Approximate values: calculated results with some random noise added.

According to approximate HSE06 hybrid DFT, the Eb (EF at midgap, isolated defects minus complex) for the Si(C)–H(i) pair in 4H-SiC equals about 0.4 eV.
The Eb ((Cu(Zn)-Na(Zn))^-1 formed from Cu(Zn)^0 + Na(Zn)^-1, isolated defects minus complex) obtained with approximate HSE06 hybrid DFT for the Cu(Zn)–Na(Zn) pair in wurtzite ZnO (remark: a level of Na_Zn may be missing) is 0.18 eV.
Note that the approximate HSE06 hybrid DFT Eb ((Mg(Zr)-Y(Zr))^+1 formed from Mg(Zr)^+1 + Y(Zr)^0, isolated defects minus complex) for the Mg(Zr)–Y(Zr) pair in monoclinic ZrO2 (No. 14) (remark: the host may rearrange around Mg_Zr–Y_Zr(+1); the host may rearrange around Mg_Zr(+1)) is about 1.04 eV.
Density functional theory with approximate HSE06 hybrid DFT puts the Eb ((Mg(Hf)-Zr(Hf))^-2 formed from Mg(Hf)^-2 + Zr(Hf)^0, isolated defects minus complex) for the Mg(Hf)–Zr(Hf) pair in o-HfO2 (No. 29) at 0.5 eV.
[approximate PBE0] The Eb ((Al(Zr)-H(i))^+2 formed from Al(Zr)^+1 + H(i)^+1, isolated defects minus complex) for the Al(Zr)–H(i) pair in baddeleyite (ZrO2) (remark: the host may rearrange around Al_Zr–H_i(+2); the host may rearrange around Al_Zr(+1)) is about 0.0 eV.
If you need the Eb ((Fe(Ga)-Zn(Ga))^0 formed from Fe(Ga)^0 + Zn(Ga)^0, isolated defects minus complex) for the Fe(Ga)–Zn(Ga) pair in monoclinic Ga2O3, approximate HSE06 hybrid DFT gives 0.3 eV.
In approximate HSE06 hybrid DFT, the Eb ((V(Sc)-H(i))^+2 formed from V(Sc)^+1 + H(i)^+1, isolated defects minus complex) associated with the V(Sc)–H(i) pair in cubic Sc2O3 (No. 206) (remark: the host may rearrange around v_Sc–H_i(+2); the host may rearrange around v_Sc(+1)) is 1.4 eV.
Approximate HSE06 hybrid DFT Eb (EF at the CBM, isolated defects minus complex) for the Au(Si)–N(Si) pair in diamond cubic Si: about 1.24 eV.
The approximate HSE06 hybrid DFT number for the Eb ((Si(Al)-N(i))^+1 formed from Si(Al)^+1 + N(i)^0, isolated defects minus complex) of the Si(Al)–N(i) pair in 2H-AlN is about 0.3 eV.
